Predictions of a model fitted to DFT for real and hypothetical materials.

According to ML-r²SCAN+rVV10 with HSE06 band edges, Fm-3m KF(100) on R-3m RbLaO2(10-14) has an E_v(film) - E_v(substrate) of -3.59 eV.
At the ML model of a dielectric-dependent hybrid+SOC level, the interface of β-In0.5Ga1.5O3 with β-Al0.5In0.5GaO3 grown on β-Ga2O3(001) (remark: this method failed a lab check) shows an E_v(first layer) - E_v(second layer) of -0.10 eV.
According to ML-PBEsol, Al6FeSnRu4 (Cmm2, #35) has a heat of formation of -0.51 eV atom⁻¹.
At the ML-r²SCAN+rVV10 level, Pn-3m SiC2N4(100) on Pm-3m LaAlO3(110) (remark: this method failed a lab check) shows a work of interfacial separation of 1.74 J m-2.
At the ML-HSE06 level, a Sn antisite on the Y site in Y4Sn2MoS13 (Immm, #71) (remark: further charges may be stable) shows an acceptor ionization energy (0/-1) of 0.94 eV.
At the ML-r²SCAN with HSE06 band edges level, the TiIr/α-Ga2O3(0001) interface (remark: this method failed a lab check) shows an n-type Schottky barrier of 0.29 eV.
At the ML-r2SCAN level, Mg4Au3Bi (R-3m, #166) shows a plasma frequency of 6.46 eV.
At the ML-r2SCAN level, Ba2NiFe3Sn4 (P-4m2) shows a heat of formation of -0.18 eV atom⁻¹.
At the ML-r²SCAN with HSE06 band edges level, the TiSb2/Si(001) interface, with Mg segregated at the interface (remark: this method failed a lab check) shows an n-type Schottky barrier of 0.36 eV.
At the ML-r²SCAN+rVV10 level, the Bi4Cu4N4Te5(001) surface (I4/mmm, #139) shows a vacuum work function of 5.09 eV.
At the ML-HSE06+SOC level, the interface of InAs0.9375Sb0.0625 with InAs0.5625P0.4375 grown on In0.4375Ga0.5625Sb(001) (remark: this method failed a lab check) shows an E_c(second layer) - E_c(first layer) of 0.21 eV.
At the ML model of a dielectric-dependent hybrid+SOC level, the interface of BiAl0.75Ga0.25O3 with LaScO3 grown on SrHf0.25Ti0.75O3(001) (remark: this method failed a lab check) shows an E_v(first layer) - E_v(second layer) of 0.69 eV.
According to ML-r2SCAN, amorphous Nb77Bi23 oxide (remark: a learned potential made the glass) has a static dielectric constant ε_0 of 26.3.
According to ML-r2SCAN, amorphous Al26.3Mg10.1Ta4O59.6 (remark: a learned potential made the glass) has a predicted electronic band gap taking tail states into account of 4.03 eV.
According to ML-r²SCAN+rVV10, Ga(010)/BeO(11−20) (remark: this method failed a lab check) has a work of separation (WoS) of 0.35 J m-2.
At the ML-r²SCAN+rVV10 with HSE06 band edges level, a BaPdS2(110) (Cmcm)/NbFeSb(110) (F-43m) junction shows an E_v(film) - E_v(substrate) of -0.52 eV.
According to ML-r2SCAN, ScZn12 on N-terminated diamond(001) has an interface energy of 2.64 J m-2.
At the ML-r²SCAN+rVV10 level, TeO3(0001) (R-3c) deposited on Al5C3N(0001) (P63/mmc) (remark: this method failed a lab check) shows a work of interfacial separation of 2.94 J m-2.
According to ML-r²SCAN+rVV10 with HSE06 band edges, a RuSb2(010) (Pnnm)/C(110) (Fd-3m) junction has an E_v(film) - E_v(substrate) of 0.58 eV.
According to ML-r²SCAN+U, Mn3ZnCoPb2O10 (Imma) has a heat of formation of -1.65 eV atom⁻¹.
At the ML-HSE06 level, SrHfN2 (P4/nmm, #129) shows an electronic part of the relative permittivity (ε_el) of 5.67.
According to ML-r²SCAN with HSE06 band edges, Li substituting for Ca in Ca4Nb2O9 (P63/m, #176) (under the most favorable growth conditions for the defect) (remark: further charges may be stable) has a formation energy for E_F in the middle of the band gap of 0.33 eV.
At the ML-HSE06 level, CsSb2Br7 (P-1) shows a predicted band-gap energy of 3.49 eV.
According to ML-r2SCAN, ZnBe4S5 (Cmce, #64) (remark: without LO-TO splitting) has a highest phonon wavenumber at q = 0 (without LO–TO splitting) of 659 cm^-1.